Throughout this document, values are a machine-learned model's estimates of what the named functional would produce, not calculations or measurements. Some random noise has been added.

Modelling an extra Ti atom between lattice sites at the interface that Si(110) forms with TaGe2 (CrSi2 type) (remark: an idealized interface) with ML-estimated r2SCAN, one finds that the interfacial segregation energy is -2.30 eV.
Going by ML-estimated r2SCAN, the dopant segregation energy for Sr (fcc) on Si(001) with interstitial Co at the interface (remark: an idealized interface) should be about -1.46 eV.
ML-estimated r2SCAN puts the best-site segregation energy for Ga on the Si sublattice in the interfacial region of Ta/SiGe(110) (remark: an idealized interface) at -0.5 eV.
The ML-estimated r2SCAN value of the segregation energy (dopant energy at the best interface site minus that inside the semiconductor) for interstitial Li where LaPt2 meets Ge(111) (remark: an idealized interface) is about -0.6 eV.
At the ML-estimated r2SCAN level, the segregation energy (best interface site versus semiconductor bulk, negative values favour pile-up) for Pt on Ge(111) with a single Co interstitial at the interface (remark: an idealized interface) is -2.2 eV.
